ML-r2SCAN gives Ca5Sn2P2Pd6O26 (Imma) a hole-polaron mass m_pol of 5 m₀.
ML-r2SCAN+rVV10 and r2SCAN predicts that Zn₃In₆Te₆Se₄S₂ (C2, monoclinic) has a hole-polaron mass m_pol of 0.5 m₀.